Surrogate-model predictions

## Cmcm Nb2B3(010) on Pm-3n V3Si(110)
surrogate r2SCAN+rVV10 results
work of separation: 4.76 J/m2

## film of tetragonal BaTiO3(110) on KYS2(10-14)
surrogate r2SCAN+rVV10 results
work of separation: 1.02 J/m2

## Zn(0001) on top of OsO2(110) (rutile structure)
surrogate r2SCAN+rVV10 results
remark: this method has passed no lab check, and failed one on pairs that react
work of separation: 1.54 J/m2

## film of HfMo2(100) on Ag2ZnSnS4(001)
surrogate r2SCAN+rVV10 results
remark: this method failed a lab check: work of separation
work of separation: 3.53 J/m2

## film of CoSi(100) on Lu(0001)
surrogate r2SCAN+rVV10 results
work of separation: 3.95 J/m2

## Im-3m Nb(110) on I4/mcm Hf2Si(101)
surrogate r2SCAN+rVV10 results
work of separation: 3.77 J/m2

## film of PdGe(111) on Pt2Si(101)
surrogate r2SCAN+rVV10 results
work of separation: 2.4 J/m2

## film of Sc2C(01-11) on Pr2O2Se(01-11)
surrogate r2SCAN+rVV10 results
remark: this method failed a lab check: work of separation
work of separation: 1.54 J/m2